Values estimated by a neural network for possibly hypothetical materials (not first-principles results):

CoRuAsO<sub>6</sub> (0001) surface (P-31c) / ML-r²SCAN / surface energy σ 0.72 J/m2
Li<sub>3</sub>Ag<sub>3</sub>Ni (10-10) surface (P6<sub>3</sub>/m) / ML-r²SCAN+rVV10 / work function 3.33 eV
a-Mg<sub>0.9</sub>Sc<sub>0.1</sub>O<sub>1.05</sub>/4H-SiC gate stack / ML-r²SCAN with hybrid band edges (remark: a learned potential made the glass; this method failed a lab check) / conduction band offset (Mg<sub>0.9</sub>Sc<sub>0.1</sub>O<sub>1.05</sub> relative to 4H-SiC) -0.09 eV
Pt<sub>2</sub>Au<sub>4</sub>Al (I4/mmm) / ML-r²SCAN / bulk resistivity at room temperature 5.5 uOhm cm
Ni (001) deposited on scheelite-structured BaWO<sub>4</sub> (101) / ML-r²SCAN+rVV10 with HSE06 band edges / Schottky barrier height for electrons 2.21 eV
C<sub>14</sub>H<sub>10</sub>F<sub>2</sub>O<sub>4</sub>Te<sub>2</sub> (P-1) / ML-r²SCAN+rVV10 / formation energy -0.32 eV atom⁻¹
samarium orthotantalate (100) surface (I4<sub>1</sub>/amd) / an ML model of the study of adsorption in HSE06+D4 (starting from r²SCAN's structures) / adsorption energy E<sub>ads</sub> of COOH calculated using HSE06 with the D4 dispersion correction 0.64 eV
Pt<sub>6</sub>ZnSb<sub>2</sub> (P-62m) / ML-r²SCAN / modulus of rigidity (G) 33.6 GPa
Sr<sub>3</sub>Zn<sub>2</sub>In<sub>4</sub> (20-1) surface (C2/m) / ML-r²SCAN / surface energy σ 0.64 J/m2
Cd<sub>2</sub>Sn<sub>2</sub>SbP<sub>3</sub> (C2) / ML-r²SCAN / ε<sub>s</sub> 15.5
amorphous Si51Mg43Ti6 oxynitride with 36% N / ML-r²SCAN (remark: a learned potential made the glass) / predicted gap with tail states 2.45 eV
Mg2SiO4 (Pnma), Co on Mg's site / ML-HSE (remark: further charges may be stable) / transition level ε(0/−) measured from the VBM 5.61 eV
Cs (111) (Im-3m) covered by BaH<sub>2</sub> (100) (Pnma) / ML-r²SCAN+rVV10 (remark: this method failed a lab check) / work of separation (WoS) 0.37 J/m2
ZrH4O4 (P4/n) / ML-HSE / electronic dielectric constant 3.11
CaSc<sub>2</sub>Zr<sub>6</sub>C<sub>4</sub>O<sub>8</sub> (P-3m1) / ML-r²SCAN / electronic dielectric constant 8.5
LaNi<sub>3</sub>/AlGaN<sub>2</sub> (10-10) Schottky contact / ML-r²SCAN / interfacial energy γ 0.53 J/m2
La<sub>2</sub>Ge<sub>2</sub>Sn (P4/m) / ML-r²SCAN / predicted band gap 0.00 eV
CdGeAs<sub>2</sub> (101) (I-42d)/Ag<sub>2</sub>ZnSiS<sub>4</sub> (010) (Pc) stack / ML-r²SCAN+rVV10 with HSE06 band edges / valence band offset of CdGeAs<sub>2</sub> with respect to Ag<sub>2</sub>ZnSiS<sub>4</sub> 1.34 eV
BaBi<sub>2</sub>B<sub>4</sub>O<sub>10</sub> (P2<sub>1</sub>/c), Pd<sub>B</sub>, in the growth limit that most favours this defect / ML-r²SCAN with HSE06 band edges (remark: further charges may be stable) / defect formation energy with E<sub>F</sub> halfway between the VBM and CBM 2.16 eV
BPt<sub>3</sub>Cr<sub>4</sub>O<sub>12</sub> (P2<sub>1</sub>/m), at 300 kelvin / ML-r²SCAN+U / isotopically pure κ<sub>ph</sub> 31.7 W/(m K)
amorphous C45Sr38Y11Al6 oxide / ML-r²SCAN (remark: a learned potential made the glass) / static k value 10.1
C<sub>23</sub>H<sub>19</sub>N<sub>3</sub>S<sub>2</sub> (30-2) surface (C2) / ML-r²SCAN / surface energy σ 0.05 J/m2
YSc<sub>0.75</sub>Ga<sub>0.25</sub>O<sub>3</sub>/La<sub>0.5</sub>Y<sub>0.5</sub>Al<sub>0.25</sub>Sc<sub>0.75</sub>O<sub>3</sub> interface, (001) orientation, at the in-plane lattice constant of LaYO<sub>3</sub> / an ML model of a dielectric-dependent hybrid with spin–orbit coupling (remark: this method failed a lab check) / valence band offset of YGa<sub>0.25</sub>Sc<sub>0.75</sub>O<sub>3</sub> with respect to La<sub>0.5</sub>Y<sub>0.5</sub>Al<sub>0.25</sub>Sc<sub>0.75</sub>O<sub>3</sub> 0.03 eV
Ca<sub>2</sub>Y<sub>6</sub>Cu<sub>2</sub>As<sub>2</sub>S<sub>5</sub> (Pmm2) / ML-r²SCAN / predicted band gap 0.00 eV
MgCu<sub>2</sub> (100) (Fd-3m) contact to CdF<sub>2</sub> (110) (Fm-3m), coincidence cell 2 / ML-r²SCAN+rVV10 with HSE06 band edges (remark: this method failed a lab check) / Schottky barrier height for electrons 0.09 eV
CuZn2GaTe2Se2 (P-1), (001) surface / ML-r²SCAN+rVV10 / valence band maximum below the vacuum level 5.20 eV
molybdic oxide (P2<sub>1</sub>/c) / ML-r²SCAN+U (remark: without LO-TO splitting) / maximum zone-center phonon frequency (no LO-TO splitting) 1041 cm^-1
RuAl (110)–1L-Bi<sub>2</sub>Se<sub>3</sub> interface / ML-r²SCAN+rVV10 with HSE06 band edges (remark: this method failed a lab check) / Schottky barrier height for electrons -0.51 eV
ordered SrIn<sub>0.5</sub>Al<sub>1.5</sub> (Cm) / ML-r²SCAN / formation energy -0.38 eV atom⁻¹
ZrCr2 on Si(111), with segregated As / ML-r²SCAN with HSE06 band edges (remark: this method failed a lab check) / Schottky barrier height for electrons 0.37 eV
amorphous Ge37As8Te55 / ML-r²SCAN+rVV10 (remark: a learned potential made the glass) / Young modulus 24.7 GPa
SrCu<sub>4</sub>Ge<sub>2</sub> (041) surface (Cmmm) / ML-r²SCAN / surface energy σ 0.96 J/m2